{"compound": "cubic ordered In0.875Al0.125As", "space_group": "P213", "method": "ML-r²SCAN with spin–orbit coupling", "conduction spin splitting [meV]": 0.0}
{"compound": "triclinic C14H15La3O3", "space_group": "P-1", "method": "ML-r²SCAN with spin–orbit coupling", "conduction spin splitting [meV]": 0.0}
{"compound": "cubic Br6 Fr2 K1 Sc1", "space_group": "Fm-3m", "method": "ML-r²SCAN with spin–orbit coupling", "conduction spin splitting [meV]": 0.0}
{"compound": "Sr2GdPaN4", "space_group": "P2/m", "method": "ML-r²SCAN with spin–orbit coupling", "conduction spin splitting [meV]": 0.0}
{"compound": "tetragonal ordered SrTe0.5Se0.5", "space_group": "P4/mmm", "method": "ML-r²SCAN with spin–orbit coupling", "conduction spin splitting [meV]": 0.0}
{"compound": "monoclinic Al1 Li1 S1 Se1", "space_group": "Cc", "method": "ML-r²SCAN with spin–orbit coupling", "conduction spin splitting [meV]": 0.0}
{"compound": "tetragonal Ag2 Mg1 Se4 Sn1", "space_group": "I-4", "method": "ML-r²SCAN with spin–orbit coupling", "conduction spin splitting [meV]": 0.0}
{"compound": "monoclinic Ag2 Cs1 O1 P1 S3", "space_group": "P21", "method": "ML-r²SCAN with spin–orbit coupling", "conduction spin splitting [meV]": 0.0}
{"compound": "triclinic Cs2 Cu1 H21 N10 P5", "space_group": "P-1", "method": "ML-r²SCAN with spin–orbit coupling", "conduction spin splitting [meV]": 0.0}
{"compound": "trigonal Br1 La1 Te1", "space_group": "P3m1", "method": "ML-r²SCAN with spin–orbit coupling", "conduction spin splitting [meV]": 0.3}
{"compound": "Rb2HfWO6", "space_group": "Fm-3m", "method": "ML-r²SCAN with spin–orbit coupling", "conduction spin splitting [meV]": 0.0}
{"compound": "B28H20N2", "space_group": "P-1", "method": "ML-r²SCAN with spin–orbit coupling", "conduction spin splitting [meV]": 0.0}